BaPdSb2 (space group Cmcm) by ML-PBEsol + SOC → phonon-limited resistivity at 300 K 35.4 μΩ cm
ZrMnV6S12 (space group R-3m) by ML-PBEsol → phonon-limited resistivity at 300 K 185 μΩ cm
Y2Al3Ge (space group R-3m) by ML-r2SCAN → phonon-limited resistivity at 300 K 25.6 μΩ cm
Hf2Ti3FeAs2Pd (space group P2/m) by ML-r2SCAN → phonon-limited resistivity at 300 K 90 μΩ cm
V3Ta (space group Pm-3n) by ML-r2SCAN → phonon-limited resistivity at 300 K 110 μΩ cm
Ta5Ti10C6N4 (space group Pmc21) by ML-r2SCAN → phonon-limited resistivity at 300 K 42.5 μΩ cm
L21 Au2MnAl by ML-PBEsol → phonon-limited resistivity at 300 K 12.4 μΩ cm
CaGaGe (space group Imm2) by ML-r2SCAN → phonon-limited resistivity at 300 K 65 μΩ cm
Ti3MnRu2 (space group P4/mmm) by ML-r2SCAN → phonon-limited resistivity at 300 K 13.4 μΩ cm
Sc2PbO (space group P63/mmc) by ML-r2SCAN → phonon-limited resistivity at 300 K 31.8 μΩ cm
ScPd3 (space group P63/mmc) by ML-PBEsol → phonon-limited resistivity at 300 K 14.2 μΩ cm
ZrFe2Si2 (space group R3m) by ML-r2SCAN → phonon-limited resistivity at 300 K 43.7 μΩ cm